Estimates, from a fitted model

# ML-estimated bandgap [electron-volts]; ML-estimated room-temperature thermal conductivity [W/(m K)]; ML-estimated average atomic volume [Å³/atom]; ML-estimated highest Raman-active frequency [cm⁻¹]; ML-estimated Debye temperature [K]
AlBi4Te7 | 0.30 0.73 33 210 156
KAu(BrO3)4 | 2.8 1.3 16.0 880 205
Tl2Cd0.75Hg2.25S4 | 2.0 0.43 25 340 131
Sm2Ti3CuO10 | 2.5 2.0 11.7 810 490
GaIn4P3O15 | 4.6 4.0 12.0 1200 450
InAs0.89Bi0.11 | 0.20 5.4 29 220 229
As2Li3Nd | 0.9 2.9 18.4 360 370
NaAlMo1.92S0.08O8 | 4.2 2.5 14.1 1000 398
Pb2Bi4O9F2 | 2.3 1.2 15.4 620 236
TlBiSb2S6 | 1.4 0.63 25 340 182
Al7O5F11 (#5) | 10.0 15 9.8 780 747
WSe0.02S1.98 | 2.1 100 17.8 450 254
Cs2CdGe3O8 | 4.4 1.6 17.7 900 287
Rb3CdCl5 | 5.3 0.9 32 240 163
Cs2Ag4S3 | 1.5 0.32 26 270 160
Y4Ru3O12 | 0.70 4.0 12.0 700 503